Properties predicted by machine learning for possibly hypothetical materials:

When the (110) surface of V3Rh4Ge13 in Pm-3n is calculated with ML-r2SCAN, the surface energy is 1.10 J/m².
When the (010) surface of Ca2ScInO5 in Cmc21 is calculated with ML-r2SCAN, the surface energy is 1.15 J/m².
When the AlSiTi₄Zn₂ (111) surface in I4/mcm, #140 is calculated with ML-r2SCAN, the surface energy is 2.02 J/m².
When the (01-12) surface of LaY2Pt3Sb3 in P3m1 is calculated with ML-r2SCAN, the surface energy is 1.08 J/m².
When the (11-20) surface of NaInSeS in R3m is calculated with ML-r2SCAN+rVV10, the surface energy is 0.59 J/m².
We ran ML-r2SCAN on the Fe₃HfZn₉ (201) surface in C2/m, #12 and found that its surface energy is 1.54 J/m².
We ran ML-r2SCAN on the Nb₂Rh₃ (010) surface in Fdd2, #43 and found that its surface energy is 2.35 J/m².
We ran ML-r2SCAN on the Be₄LiP₃ (0001) surface in R3̄m, #166 and found that its surface energy is 0.49 J/m².
When the O₁₄Sc₃SrV₃ (011̄) surface in P1̄, #2 is calculated with ML-r2SCAN, the surface energy is 0.64 J/m².
We ran ML-r2SCAN on the LuNi₂Sn (111) surface in Fm3̄m, #225 and found that its surface energy is 1.56 J/m².
We ran ML-r2SCAN+rVV10 on the Mn₂Ra₂Te₃ (011̄2) surface in R3̄m, #166 and found that its surface energy is 0.47 J/m².
When the Ga₃Nb₂Sm (112) surface in Imm2, #44 is calculated with ML-r2SCAN, the surface energy is 1.65 J/m².
When the Au₃Ti (310) surface in Pm3̄m, #221 is calculated with ML-r2SCAN, the surface energy is 1.27 J/m².
We ran ML-r2SCAN+rVV10 on the AuGaI₃Tl (110) surface in P2₁/m, #11 and found that its surface energy is 0.22 J/m².
We ran ML-r2SCAN on the Ag₁₂Al₂GeS₁₆Zn (102) surface in I4̄2m, #121 and found that its surface energy is 0.37 J/m².
We ran ML-r2SCAN+rVV10 on the (100) surface of SrInBiSb in C2/m and found that its surface energy is 0.53 J/m².
When the Al₂CoGa (010) surface in C2/m, #12 is calculated with ML-r2SCAN, the surface energy is 1.42 J/m².
When the Au₄CePd₇ (001) surface in P1̄, #2 is calculated with ML-r2SCAN, the surface energy is 1.13 J/m².
When the Mg₂PSb₃Si₂ (100) surface in C2, #5 is calculated with ML-r2SCAN, the surface energy is 0.69 J/m².
We ran ML-r2SCAN+rVV10 on the Gd₄O₁₂Zr₃ (12̄0) surface in P1̄, #2 and found that its surface energy is 1.19 J/m².
When the As₂EuOs₂ (001) surface in I4/mmm, #139 is calculated with ML-r2SCAN, the surface energy is 0.68 J/m².
We ran ML-r2SCAN+rVV10 on the Ca₆HfSe₈ (100) surface in Fm3̄m, #225 and found that its surface energy is 0.54 J/m².
We ran ML-r2SCAN on the AlBa₂NbS₆ (100) surface in Fm3̄m, #225 and found that its surface energy is 0.44 J/m².
When the GeInRh₂Sr (001) surface in P4/nmm, #129 is calculated with ML-r2SCAN, the surface energy is 1.12 J/m².
We ran ML-r2SCAN on the Cu₂InMg (112) surface in Fm3̄m, #225 and found that its surface energy is 1.04 J/m².
We ran ML-r2SCAN on the BrInO₃Sr₂ (001) surface in P4/nmm, #129 and found that its surface energy is 0.06 J/m².
When the MgMn₅ (010) surface in Cmmm, #65 is calculated with ML-r2SCAN, the surface energy is 1.45 J/m².
We ran ML-r2SCAN on the Ge₃Pt₇Sr₂Zr (114) surface in I4̄m2, #119 and found that its surface energy is 1.18 J/m².
When the Hf₅Sn₃ (101̄0) surface in P6₃/mcm, #193 is calculated with ML-r2SCAN, the surface energy is 1.60 J/m².
When the N₆NbZr₅ (101̄) surface in C2/m, #12 is calculated with ML-r2SCAN, the surface energy is 1.51 J/m².
We ran ML-r2SCAN on the (21-30) surface of LaAgPd in P-62m and found that its surface energy is 1.01 J/m².
When the AsSiTi (101) surface in P4/nmm, #129 is calculated with ML-r2SCAN, the surface energy is 1.42 J/m².